Surrogate-model predictions

compound & symmetry & system & method & remark & result \\
\hline
silicon & - & interstitial O atom next to one Cu atom in an interstitial position & ML-estimated HSE06 & - & energy released by the reaction Cu_i(+1) + O_i(0) → Cu_i–O_i(+1) 0.28 eV \\
hexagonal GeO2 & - & N interstitial defect next to a vanadium interstitial defect & ML-DFT-HSE06 & - & E_bind ((N(i)-vanadium(i))⁻¹ from N(i)⁻¹ + vanadium(i)⁰, positive means attraction) 2.75 eV \\
4H-SiC & - & complex of the W_Si substitutional defect and a single S atom replacing C at nearest-neighbour separation & ML-HSE06 & shallow levels aren't counted & transition level for +2/+1 relative to the VBM 1.84 eV \\
monoclinic ZrO2 & P21/c & Cu_i-H_i complex & ML-HSE06 & - & energy lowering upon pairing, Cu_i(+1) + H_i(-1) → Cu_i–H_i(0) 0.78 eV \\
beta-Si3N4 & - & C at an interstitial site with substitutional Mg on the Si site as its nearest neighbour & ML-estimated HSE06 & - & fixed-charge binding energy for Mg_Si(-2) + C_i(+1) → Mg_Si–C_i(-1) 1.9 eV \\
C-type Y2O3 & - & vacant O site adjacent to Na occupying one Y site & ML-HSE06 & - & binding energy for Na_Y(-2) + v_O(0) → Na_Y–v_O(-2) 0.12 eV \\
ferroelectric orthorhombic HfO2 & - & single Ni interstitial directly beside a vacancy left by a missing Hf atom & ML-HSE06 & - & pair binding energy at total charge -2 3.92 eV \\
theta-Al2O3 & C2/m & Ag replacing an Al atom paired with a Ga_Al substitution & ML-predicted HSE06 & shallow levels aren't counted & -1/-2 ionization level above the VBM 2.34 eV \\